Surrogate-model predictions

Fddd TiGe2(001) on F-43m CuI(100) was studied in ML-r2SCAN+rVV10 (remark: this method failed a lab check: work of separation), where its work of interfacial separation equals 0.9 J/m2.
Within ML-r2SCAN+rVV10, the VIr₃(111)/RuTe₂(111) interface (remark: this method failed a lab check: work of separation) is found to have a work of interfacial separation of 2.5 J/m2.
Fd-3m YPt2(111) on I4122 CdAs2(100) was studied in ML-r2SCAN+rVV10 (remark: this method failed a lab check: work of separation), where its work of interfacial separation equals 2.4 J/m2.
the Co₂FeAl(110)/Pt₃Si(101̄) interface was studied in ML-r2SCAN+rVV10, where its work of interfacial separation equals 3.8 J/m2.
Within ML-r2SCAN+rVV10, the cubic CdSe(100)/ZnCl₂(010) interface is found to have a work of interfacial separation of 0.8 J/m2.
the TaGe₂(0001)/K₂Te(111) interface was studied in ML-r2SCAN+rVV10 (remark: this method failed a lab check: work of separation), where its work of interfacial separation equals 0.5 J/m2.
Within ML-r2SCAN+rVV10, the NiS(112̄0)/YSe(100) interface is found to have a work of interfacial separation of 1.9 J/m2.
Within ML-r2SCAN+rVV10, the Mo(110)/ScB₁₂(110) interface is found to have a work of interfacial separation of 4.7 J/m2.
Within ML-r2SCAN+rVV10, the PbS(100)/SrIn₂P₂(0001) interface is found to have a work of interfacial separation of 1.1 J/m2.
the Sb(0001)/V(100) interface was studied in ML-r2SCAN+rVV10, where its work of interfacial separation equals 2.5 J/m2.
P-3m1 Sc2C(01-11) on Fm-3m Co2MnSi(110) was studied in ML-r2SCAN+rVV10, where its work of interfacial separation equals 2.9 J/m2.
the Nb₂C(100)/BiOBr(001) interface was studied in ML-r2SCAN+rVV10 (remark: this method failed a lab check: work of separation), where its work of interfacial separation equals 1.1 J/m2.